Compound  Symmetry  Case  Functional  Remark  Result
Ge2 Pd2 Sb1  #194  -  ML-r²SCAN  -  predicted electronic band gap 0.0 eV
B3 C9 N13 Ti27  #123  -  ML-r2SCAN+rVV10  -  shear modulus μ 197 GPa
6H-SiC(0001)–RhO2 interface  -  -  ML-r²SCAN  -  interface energy E_int -4.8 J m-2
Bi1 Ca2 O6 Ta1  #36  -  ML-HSE  -  predicted electronic band gap 4.6 eV
a-Al2O3–MgO–SiO2 (37.9 mol% Al2O3, 35.9 mol% MgO, 26.2 mol% SiO2)  -  -  ML-r²SCAN  a learned potential made the glass  formation energy -3.0 eV atom⁻¹
Ag1 Ba1 F1 Se1  #129  Na substituting for Ba (Na_{Ba})  ML-DD-RSH-CAM  further charges may be stable  E(0/-) - E_VBM 0.1 eV
PdGe on Ge(111)  -  -  ML-r²SCAN  -  interface energy E_int 0.8 J m-2
Ca1 S3 Sn2  #12  (1 0 -1)-oriented surface  ML-r2SCAN+rVV10  -  E_surf 0.4 J m-2